- Sr2Si5N8 (Cc): ML-HSE06, on the structure from r2SCAN electronic permittivity in HSE06 4.07
- NbY3O4Se2F2 (Pnma): ML-HSE06 electronic permittivity 5.12
- TiAlYSrO6 (Pc): ML-r²SCAN electronic permittivity 4.59
- LaNdCl3 (C2/m): ML-r²SCAN electronic permittivity by r2SCAN 8.01
- Al7CoO12 (R-3): ML-r²SCAN electronic permittivity by r2SCAN 3.72
- ZnDy2Cs2Se5 (P4/nmm): ML-r²SCAN electronic permittivity by r2SCAN 5.26
- GaSrH5 (P31c): ML-r²SCAN electronic permittivity 3.64
- NbScO4 (I41md): ML-r²SCAN electronic permittivity by r2SCAN 5.29
- Cd2Na2Ge9As8P3 (P-1): ML-HSE06 electronic permittivity 10.4
- SbMo3As7S12 (R3m): ML-r²SCAN electronic permittivity by r2SCAN 9.4
- Zn2SrO4 (I41/a): ML-r²SCAN electronic permittivity 4.50
- HgMg2Ca2S5 (Fd-3m): ML-r2SCAN and r2SCAN+rVV10 electronic permittivity 5.60
- Hg2KBr5 (P21/m): ML-HSE06, on the structure from r2SCAN+rVV10 electronic permittivity in HSE06 3.85
- CrLa2O6 (C2/c): ML-r²SCAN electronic permittivity by r2SCAN 4.51
- Co3Mg2O5 (P3m1): ML-r2SCAN+U and HSE06 electronic permittivity 4.07
- CoTh6O13 (R-3): ML-HSE06 electronic permittivity 4.25
- Au2SiS3 (Cmc21): ML-r²SCAN electronic permittivity 6.35
- Be2Ca4SrO9 (C2/c): ML-HSE06 electronic permittivity 3.14
- AgNi3Ta6Ba11O30 (P-3m1): ML-r2SCANh electronic permittivity 4.80
- SrSe2 (Pnnm): ML-r²SCAN electronic permittivity by r2SCAN 5.52
- Mg2HgSi3As6 (I212121): ML-r²SCAN electronic permittivity by r2SCAN 10.6
- TaSr3LiO6 (R-3c): ML-r²SCAN electronic permittivity 3.67
- Al8SnO14 (C2/m): ML-HSE06 electronic permittivity 2.88
- Ti2SnO6 (P42/mnm): ML-r²SCAN electronic permittivity by r2SCAN 5.79
- Y2SrBa3O9 (C2/c): ML-r2SCAN and HSE06 electronic permittivity 3.57
- NiF2 (P21/c): ML-PBEsol+U electronic permittivity 2.69
- Ta6Ca4Ba2O21 (Pnma): ML-r²SCAN electronic permittivity 4.35
- Ga2InYS6 (C2/c): ML-r²SCAN electronic permittivity by r2SCAN 6.51
- TiRhLaBaO6 (P21/m): ML-HSE06 electronic permittivity 5.79
- Li3As9C2 (Pbcn): ML-r²SCAN electronic permittivity 7.98
- Pb5Si4TiO15 (Cm): ML-HSE06 electronic permittivity 3.91
- ZnLi2O2 (Pnma): ML-r²SCAN electronic permittivity by r2SCAN 3.36